Surrogate-model predictions

Compound & Method & Remark & Result \\
\hline
Rh(111) on Zr-ended SrZrO3(010) (orthorhombic perovskite structure) & surrogate r2SCAN+rVV10 & this method failed a lab check: a work of adhesion's change between two substrates & ideal work of separation (W$_{sep}$) 1.64 J/m2 \\
Co-terminated CoSi (111)/Ca (001) interface & surrogate r2SCAN+rVV10 & this method has passed no lab check, and failed one on pairs that react & ideal work of separation (W$_{sep}$) 2.39 J/m2 \\
TmIn$_{3}$ (110) [Pm$\bar{3}$m]/B$_{6}$As (10$\bar{1}$1) [R$\bar{3}$m] & surrogate r2SCAN+rVV10 & this method failed a lab check: work of separation & separation work 2.66 J/m2 \\
I4/mmm TiAl3(001) on Pnma NaMgF3(101) & surrogate r2SCAN+rVV10 & this method failed a lab check: work of separation & separation work 1.01 J/m2 \\
LaMg$_{3}$ (111) [Fm$\bar{3}$m]/TaSi$_{2}$ (10$\bar{1}$1) [P6$_{4}$22] & surrogate r2SCAN+rVV10 & - & separation work 2.66 J/m2 \\
Li$_{2}$S (110) [Fm$\bar{3}$m]/SrTiO$_{3}$ (100) [Pm$\bar{3}$m] & surrogate r2SCAN+rVV10 & - & separation work 1.17 J/m2 \\
ZrNi$_{3}$ (10$\bar{1}$0) [P6$_{3}$/mmc]/Lu (10$\bar{1}$0) [P6$_{3}$/mmc] & surrogate r2SCAN+rVV10 & - & separation work 4.17 J/m2 \\
TaN (100) [Fm$\bar{3}$m]/MoB$_{2}$ (10$\bar{1}$4) [R$\bar{3}$m] & surrogate r2SCAN+rVV10 & - & separation work 3.22 J/m2 \\
Pb (110) [Fm$\bar{3}$m]/Cu$_{3}$Al (100) [Pmmn] & surrogate r2SCAN+rVV10 & - & separation work 1.59 J/m2 \\
PdAs$_{2}$ (110) [Pa$\bar{3}$]/BaZrO$_{3}$ (110) [Pm$\bar{3}$m] & surrogate r2SCAN+rVV10 & this method failed a lab check: work of separation & separation work 1.2 J/m2 \\
Ag (111) [Fm$\bar{3}$m]/ZrSi (010) [Cmcm] & surrogate r2SCAN+rVV10 & - & separation work 2.09 J/m2 \\
NbN (100) [Fm$\bar{3}$m]/ErMg (100) [Pm$\bar{3}$m] & surrogate r2SCAN+rVV10 & - & separation work 2.44 J/m2 \\